Estimates for ideal, clean interfaces

| Formula | Method | Remark | Result |
|---|---|---|---|
| Fm-3m Rh(110) on Pmmn RuB2(001) | estimated r2SCAN+rVV10 | - | work of separation (WoS) 4.74 J/m² |
| Pb(001) coating on Mo-terminated SrMoO3(001) (cubic perovskite structure) | estimated r2SCAN+rVV10 | this method has passed no lab check, and failed one on pairs that react | interfacial cleavage energy 0.93 J/m² |